| Crystal | Method | Remark | per-atom formation energy [eV/atom] |
|---|---|---|---|
| amorphous La2O3-TiO2-ZrO2-Sc2O3 (molar ratio 58.2:23:13.1:5.7) | ML-r2SCAN+rVV10 | a learned potential made the glass | -3.69 |
| amorphous Nb0.88Sr0.12O0.65N1.11 | ML-r2SCAN+rVV10 | a learned potential made the glass | -1.84 |
| amorphous Nb78Al22 oxide | ML-r2SCAN+rVV10 | a learned potential made the glass | -2.90 |
| amorphous Si83B9Ti8 oxynitride with 23% N | ML-r2SCAN+rVV10 | a learned potential made the glass | -2.43 |
| Bi₀.₈₃Si₀.₁₇O₁.₀₅₇N₀.₃₅₂ glass | ML-r2SCAN+rVV10 | a learned potential made the glass | -1.37 |
| amorphous Ge47Se25Te24As4 | ML-r2SCAN+rVV10 | a learned potential made the glass | -0.02 |
| amorphous Te39Ge32N29 | ML-r2SCAN+rVV10 | a learned potential made the glass | -0.03 |
| amorphous Sb21Se73Te6 | ML-r2SCAN+rVV10 | a learned potential made the glass | -0.03 |
| amorphous HfO2-Lu2O3-GeO2 (molar ratio 78.5:7.5:14) | ML-r2SCAN+rVV10 | a learned potential made the glass | -3.48 |
| amorphous Zr62Si25Ta13 oxide | ML-r2SCAN+rVV10 | a learned potential made the glass | -3.37 |
| amorphous Hf78C13H9 (2.123 g/cc) | ML-r2SCAN+rVV10 | a learned potential made the glass | -0.13 |
| amorphous O57H43 (2.897 g/cc) | ML-r2SCAN+rVV10 | a learned potential made the glass | -0.52 |